Machine-learning estimates, not calculations

With surrogate r2SCAN+rVV10, we obtain for cubic TiIr<sub>3</sub>(111)/rhombohedral LaAlO<sub>3</sub>(0001) (remark: this method failed a lab check: work of separation) an interfacial work of separation of 1.46 J m⁻².

With surrogate r2SCAN+rVV10, we obtain for cubic Sc<sub>3</sub>InN(110)/tetragonal Ga<sub>2</sub>AsP(112) [zincblende (110)] (remark: this method failed a lab check: work of separation) an interfacial work of separation of 1.93 J m⁻².

Calculations on Fm-3m HfB12(110) on I4/mcm Nb5Si3(110) with surrogate r2SCAN+rVV10 yield an interfacial work of separation of 4.62 J m⁻².

Calculations on Fm-3m Pb(110) on F-43m CdSe(110) with surrogate r2SCAN+rVV10 (remark: this method failed a lab check: work of separation) yield an interfacial work of separation of 0.53 J m⁻².